{"formula": "K3TaU2O9", "sg": "P-3m1", "xc": "ML-HSE06 hybrid DFT", "predicted band-gap energy [eV]": 3.64}
{"formula": "monoclinic Ca2CuNbO6", "sg": "P2_1/c, no. 14", "xc": "ML-HSE06 hybrid DFT", "predicted band-gap energy [eV]": 2.34}
{"formula": "rhombohedral KAg3Sn4Si6Sb12", "sg": "R3m, no. 160", "xc": "ML-HSE06 hybrid DFT", "predicted band-gap energy [eV]": 0.47}
{"formula": "hexagonal Sn2Zr3O8", "sg": "P6_3/mmc, no. 194", "xc": "ML-HSE06 hybrid DFT", "predicted band-gap energy [eV]": 2.75}